Within ML-r²SCAN+rVV10, P63/mmc Os(10-11) on F-43m BAs(111)B (remark: this method failed a lab check) is found to have a work of interfacial separation of 3.63 J/m^2. Within ML-r²SCAN+rVV10, monoclinic CaB₃Se₆ (space group P2₁/m, no. 11) is found to have a ΔH_f of -0.51 eV per atom. an Au (110) [Fm-3m]/Co₂MnSi (110) [Fm-3m] junction was studied in ML-r²SCAN+rVV10 (remark: this method failed a lab check), where its work of interfacial separation equals 3.04 J/m^2. Within ML-r²SCAN+rVV10, Co(0001) on Hf-ended HfB2(0001) (aluminium diboride structure) (remark: this method failed a lab check) is found to have a work of separation (WoS) of 5.00 J/m^2. Within ML-HSE06 with spin–orbit coupling, MgS0.3125Se0.6875/In0.5Al0.5As0.5Sb0.5 on Cd0.125Mg0.875Te(001) (remark: this method failed a lab check) is found to have a ΔE_c (In₀.₅Al₀.₅As₀.₅Sb₀.₅ relative to MgS₀.₃₁₂₅Se₀.₆₈₇₅) of -0.38 eV. Within ML-HSE06, tetragonal CuSbOS (space group P4/nmm, no. 129) is found to have an estimated energy gap of 1.12 eV. VNi₂Ga deposited on InGaP₂ (110) was studied in ML-r²SCAN with HSE06 band edges (remark: this method failed a lab check), where its n-type SBH equals 0.70 eV. Within ML-r²SCAN, rhombohedral Ba₂Sr₂ZnSi₂Rh (space group R3m, no. 160) is found to have a plasma energy ħω_p of 2.26 eV. Within ML-r²SCAN+rVV10, tetragonal CsLaIn₄I₈ (space group I-4, no. 82) is found to have an effective mass of a hole (m*_h) of 1.27 m0. Within ML-r²SCAN, rhombohedral Al₅₆Au₁₂Ta₉ (space group R-3, no. 148) is found to have a ΔH_f of -0.28 eV per atom. amorphous Al77Ge23 oxynitride with 37% N was studied in ML-r²SCAN (remark: a learned potential made the glass), where its estimated band gap including tail states equals 2.87 eV. Within an ML model of a learned potential, a-Si₁₅.₉Sr₁₄.₇Al₉.₁O₆₀.₂ is found to have a mass density ρ_m of 3.32 g/cm3. Tl2CS3 (space group C2/c) was studied in ML-r²SCAN+rVV10, where its compression modulus equals 22.5 GPa. Within ML-HSE06, BaTeO3 (space group P21/m) is found to have an estimated energy gap of 3.83 eV. Within ML-r²SCAN, tetragonal ScRhInRu₄ (space group P4/mmm, no. 123) is found to have a compression modulus of 207 GPa. Within ML-r²SCAN, orthorhombic Fe₂Au₅Zn (space group Pbam, no. 55) is found to have an estimated energy gap of 0.00 eV. Sc4Ag2AsGa (space group R-3m) was studied in ML-r²SCAN, where its ΔH_f equals -0.66 eV per atom. Within ML-r²SCAN+rVV10, triclinic Na₆Li₄U₅W₁₀O₅₀ (space group P-1, no. 2) is found to have a modulus of rigidity (G) of 26.5 GPa. The (100) surface of Zn5Sc4Ga4S17 (space group I-4) was studied in ML-r²SCAN+rVV10, where its ionisation energy equals 6.40 eV. Within ML-r²SCAN+rVV10, Mg (0001) on a Pd₂Si (0001) substrate (remark: this method failed a lab check) is found to have a work of separation (WoS) of 2.33 J/m^2. Ag in dilute solid solution in rhombohedral Bi (space group R-3m, no. 166) was studied in ML-r²SCAN+rVV10, where its impurity solution energy relative to its pure element equals 1.09 eV. monolayer BiOBr on IrTe2 was studied in ML-r²SCAN+rVV10, where its rigid work of separation equals 0.23 J/m^2. orthorhombic K₂SbAsO₆ (space group Imma, no. 74) was studied in ML-r²SCAN, where its estimated energy gap equals 1.25 eV. Hf15Si16Bi2P5 (space group P3) was studied in ML-r²SCAN, where its modulus of rigidity (G) equals 76 GPa. Nb(110) on LiNbO3(11−20) (lithium niobate structure) was studied in ML-r²SCAN+rVV10 with HSE06 band edges, where its n-type SBH equals 0.76 eV. Within ML-r²SCAN+U, orthorhombic MgCoSi₂O₆ (space group Pbca, no. 61) (remark: without LO-TO splitting) is found to have a highest optical phonon frequency at Γ of 1103 cm^-1. Within ML-r²SCAN+rVV10 with HSE06 band edges, interstitial Te in Mg4TeSe3 (space group P-43m) (in the growth that favours it most) (remark: further charges may be stable) is found to have a formation energy with the Fermi level at midgap of 2.09 eV. Within ML-r²SCAN, tetragonal Zr₂Ag₂Al (space group I4/mmm, no. 139) is found to have a compression modulus of 110 GPa. Within ML-r²SCAN with HSE06 band edges, a F vacancy in triclinic Mg₃SO₂F₃ (space group P-1, no. 2) (under the most favorable growth conditions for the defect) (remark: further charges may be stable) is found to have a formation energy with the Fermi level at midgap of 1.79 eV. Within ML-r²SCAN+rVV10, a-InGeAs (atomic ratio In:Ge:As = 41:38:21) (remark: a learned potential made the glass) is found to have a material density of 6.18 g/cm3. tetragonal LiCr₆O₁₂ (space group I4/m, no. 87) was studied in ML-r²SCAN, where its modulus of rigidity (G) equals 68 GPa. amorphous Sc43Si29Ti28 oxide was studied in ML-r²SCAN+rVV10 (remark: a learned potential made the glass), where its Young's modulus equals 105 GPa.